strontium zirconium oxide (Sr$_6$ZrO$_8$) (Fm$\bar{3}$m, No. 225), carbon substituting for oxygen
functional: ML-r2SCAN with HSE06 band edges
remark: further charges may be stable
transition level above valence band (0/-1): 3.46 eV

HfO$_2$ with a MnRu metal gate
functional: ML-r2SCAN
remark: a learned potential made the glass; this method failed a lab check
effective work function: 4.27 eV

zinc-blende CaTe
functional: ML-r2SCAN
mean lattice thermal conductivity with one isotope of each element at 300 K by the Boltzmann equation in r2SCAN: 3.4 W/(m K)

CoGeF6 (Fm-3m)
functional: ML-r2SCAN
bulk modulus: 95 GPa

Ra$_4$PoO$_6$ (R$\bar{3}$c, No. 167)
functional: ML-r2SCAN
predicted band gap: 2.38 eV

radium indium selenide (RaIn$_4$Se$_7$) (P3$_1$, No. 144)
functional: ML-HSE06
electronic permittivity: 5.98

monoclinic ZnAs$_2$, carbon substituting for arsenic
functional: ML-r2SCAN with HSE06 band edges
remark: further charges may be stable
transition level above valence band (0/-1): 0.04 eV

magnesium tantalum vanadium oxide (Mg$_2$TaVO$_6$) (R3, No. 146)
functional: ML-r2SCAN+U
predicted band gap: 1.60 eV

Ca3Ga4O9 (P-1)
functional: ML-r2SCAN0
remark: without LO-TO splitting
highest zone-center phonon: 808 cm⁻¹

C$_5$H$_9$ClN$_6$O$_2$ (P2$_1$, No. 4)
functional: ML-r2SCAN+rVV10
electron effective mass: 8.0 electron masses

MoB on α-Ga2O3(0001)
functional: ML-r2SCAN with HSE06 band edges
remark: this method failed a lab check
electron barrier: 0.58 eV

amorphous As14Te51Se35
functional: ML-r2SCAN+rVV10
remark: a learned potential made the glass
density: 5.17 g/cm³

Sr2Mg2GeSi (P4mm), Li on Sr's site
functional: ML-HSE06
remark: further charges may be stable
transition level above valence band (0/-1): 0.00 eV

Ir$_2$Sn$_3$ intermetallic (P$\bar{4}$c2, No. 116)
functional: ML-HSE06
predicted band gap: 0.00 eV

Fm-3m Pt(110) on Pbam PbZrO3(001)
functional: ML-r2SCAN+rVV10
remark: this method failed a lab check
work of separation: 1.84 J/m²

Pm-3m ScAl3(110) on P2/c ScTaO4(010)
functional: ML-r2SCAN+rVV10 with HSE06 band edges
remark: this method failed a lab check
electron barrier: 0.90 eV